crystal, symmetry, case, theory, lattice thermal diffusivity (D_lat) [mm²/s]
Li3Tm6CoP3S7, No. 5, T = 300 K, ML-DFT (r2SCAN), 1.89